ML estimates for possibly hypothetical materials (not simulated directly):

## sodium permanganate in P21/c, no. 14
ML-HSE06 results
estimated band gap: 3.19 eV

## Ca4ZrN4 in P4/ncc, no. 130
ML-evGW0 results
estimated band gap: 2.60 eV